Estimates, from a fitted model

# ML-estimated band gap [electron volts]; ML-estimated bulk modulus B [GPa]; ML-estimated Debye temperature [K]; ML-estimated enthalpy of formation [eV/at.]
Cu1.85Mg1.06Sn0.72Pt0.3S4.07: 1.60 69 291 -0.73
Ag2Si2ZnS6: 3.13 48 271 -0.70
Dy12Al10Ba8O41: 5.57 140 461 -3.63
Cs2Sb2Ge3S10: 2.52 19 191 -0.66
AgYCaS3: 2.77 62 293 -1.83
tetragonal Ca0.32Sr1.68ZnWO6 (I4/m): 3.65 140 369 -2.72
Rb1.54Cu2.2Ti5.8O16: 1.97 120 491 -2.71
SmCsGeS4: 3.21 24 197 -1.51
ZnP4: 1.12 71 400 -0.23
tetragonal BiSbYS4Cl (P4/mmm): 1.44 44 234 -1.08
Cs2SnI5.68Br0.32 (Fm-3m): 1.27 11 100.0 -1.09
SnGa2SiS6: 2.45 31 250 -0.78
tetragonal GaTl9Te6 (I4/mcm): 0.49 23 115 -0.31
Ti6H2S13: 0.71 44 322 -1.26
NaH2SeNO3: 4.78 24 301 -0.95
SrScKSi2Se7: 2.02 28 207 -1.31
Ca2ErTe0.15Mo0.85O6: 2.31 120 435 -3.10
cubic In0.8Ga0.2P (F-43m): 1.63 71 322 -0.38
ZnS0.96Te0.04 (F-43m): 3.45 77 335 -1.03
GeS0.2Se0.8: 1.25 37 229 -0.29
Al0.35ZnInGa0.65O4: 3.56 180 487 -2.18
Eu1.098Ba0.732Ta15O32: 0.42 160 393 -2.97
CuGa0.94In0.06S2: 2.38 90 344 -0.74
CaO0.7S0.3: 5.01 90 526 -3.04
BaSiS3: 4.06 30 238 -1.65
Eu3Sb6N8O6: 1.58 71 279 -0.97
Nd0.7Pr0.3CoO2.985: 1.01 170 476 -2.57
Pd0.134Rh0.536S2: 1.00 90 360 -0.46
BaK4P2S8: 3.75 21 222 -1.31
Ho2OS2: 3.14 100 308 -2.97
La0.02LiO12Ta3Y3.98: 2.51 160 438 -3.42
tetragonal Hg0.27Mn0.73Ga2Se4 (I-42m): 2.11 43 220 -0.73